ML estimates for known or invented materials (not first-principles results):

Ba$_{2}$DyBiO$_{6}$ (C2/m), migration of the O interstitial, ion charge: -2, path: the easiest by ML-r2SCAN on a learned potential's paths → diffusion energy barrier 1.06 eV